Compound	Space group	System	Method	Remark	Result
Mg5SeTe4	I4/mmm	tellurium interstitial	ML-r2SCAN with HSE06 band edges	further charges may be stable	(+/0) defect level above the top of the valence band 0.40 eV
V6TiRh	C2	-	ML-r2SCAN meta-GGA	-	bulk elastic modulus 187 GPa
Ca2Al9Zn9AgPd	P21/c	(010) surface plane	ML-DFT (PBEsol)	-	E_surf 1.06 J/m²
InBe3Te4	P63mc	-	ML-HSEsol	without LO-TO splitting	highest phonon wavenumber at q = 0 (without LO–TO splitting) 543 cm^-1
Rb8Au2O	Cmmm	-	ML-r2SCAN meta-GGA	-	electron-phonon resistivity at 300 K 39.3 μΩ cm
Ca3CuSn6Pd3	R-3m	-	ML-r2SCAN meta-GGA	-	plasma energy 4.40 eV
ZnGa2S4	Fd-3m	S on Ga's site	ML-HSE06 hybrid DFT	further charges may be stable	(+/0) defect level above the top of the valence band 1.43 eV
Li2ZrN2	P23	neutral nitrogen vacancy, nitrogen-rich environment	ML-r2SCAN meta-GGA	-	ΔEf 4.32 eV